* Au4MnY [P4_2/mnm, tetragonal]: ML-r2SCAN states at the Fermi level 0.35 per eV per atom
* Sr8Bi5Te2As5S2 [P3m1]: ML-r2SCAN+rVV10 interband ε2 (1 eV) 3.8
* Sr2IrO4 [P-62m]: ML-HSE06 estimated least direct gap 1.2 eV
* triclinic Na$_2$S$_3$Hf$_4$Si$_3$O$_{24}$ [P1]: ML-r2SCAN density 4.5 g/cm³
* CrYC [Pmc21]: ML-r2SCAN largest atomic moment 1.8 μB
* BaCu2O2 [I41/amd]: ML-r2SCAN + SOC valence spin splitting 0.0 meV
* orthorhombic calcium thioaluminate [Cccm]: ML-r2SCAN widest phonon gap 37 cm-1
* SrCdInCl5 [C2/c]: ML-r2SCAN + SOC conduction spin splitting 0 meV